Within ML-r2SCAN+rVV10, the (101) tetragonal Ba4Sb2Te surface (I-42d) is found to have an ionization energy of 3.3 eV.
the (111) monoclinic Cu3MgGaSnO6 surface (C2) was studied in ML-r2SCAN, where its ionization energy equals 5.0 eV.
the (0001) rhombohedral LaSnTe3 surface (R-3) was studied in ML-r2SCAN, where its ionization energy equals 5.9 eV.
Within ML-r2SCAN, the (100) monoclinic Cu2Mn3O8 surface (C2/m) is found to have an ionization energy of 6.4 eV.